Estimates, from a fitted model

# ML-estimated band-gap energy [electronvolts]; ML-estimated Debye temperature [kelvins]; ML-estimated rigidity modulus [GPa]; ML-estimated total thermal conductivity [W/(m K)]
CsTiAsS5 is 1.58, 220, 13.4, 0.85
Ca0.99Zn0.01HgZrS4 [Ama2] is 2.40, 240, 23.9, 0.94
Al2Cd0.95Mn0.05Se4 is 2.99, 240, 20.8, 1.98
C3La2N6 [R-3c] is 4.00, 340, 29.7, 4.31
K2Bi0.4La1.6Sb2S9 is 1.86, 220, 14.9, 0.68
strontium aluminum silver selenide Sr2AlAgSe4 is 2.31, 220, 22.3, 0.72
barium gallium nitride Ba6GaN5 is 1.02, 210, 20.5, 1.25
Bi3I21Rb4Sb2Zn is 1.81, 100, 5.8, 0.260
I4InKO12 is 4.17, 220, 16.3, 1.07
K2.9Tl0.1SbSe3 [P213] is 2.07, 160, 8.4, 0.67
LaMg1.6Pt0.4H7Zn is 2.16, 420, 39.6, 1.97
AgGe3O9Ta is 3.90, 360, 37.1, 1.83
Cs2SnI0.34Cl5.66 is 3.81, 130, 5.6, 0.63
P3S4 is 3.09, 220, 9.2, 2.80
Ag2GeHf4N4S4 is 1.98, 290, 52, 1.95
strontium calcium titanium oxide Sr0.99Ca0.01TiO3 is 3.22, 520, 110, 9.1
K6Ni3Sb8Te6Se12 is 0.77, 170, 12.0, 0.59
Sc0.08Al0.92ZnRhO4 is 2.78, 540, 78, 5.9
rhodium tin sulfide Rh2Sn3S3 is 0.65, 310, 58, 7.7
HNO3 is 4.77, 280, 8.1, 2.07
yttrium iron sulfide YFeS3 is 0.84, 320, 34.2, 1.93
Al3NaO10P2 is 7.94, 660, 57, 3.08
strontium aluminum cobalt oxide Sr2AlCoO5 is 1.99, 430, 55, 3.04
indium gallium phosphide In0.02Ga0.98P is 2.26, 440, 53, 45.0